Neural-network predictions

monoclinic AgAsO₂ (Cc), point defect O_{As}, at the allowed chemical potentials that minimize its formation energy
functional: ML-r2SCAN with HSE06 band edges
remark: further charges may be stable
formation energy with Fermi level at valence band top (charge 0): 2.8 eV

monoclinic SrSn₃Sb₄Se₁₂ (P2₁/m)
functional: ML-r2SCAN and r2SCAN+rVV10
ionic permittivity: 43

orthorhombic Mg₃GeO₄ (Cmmm)
functional: ML-r2SCAN+U
vibrational free energy (100 K): 63 meV/atom

orthorhombic Fr₂KInAs₂ (Ibam)
functional: ML-r²SCAN
r2SCAN gap without the coupling: 0.8 eV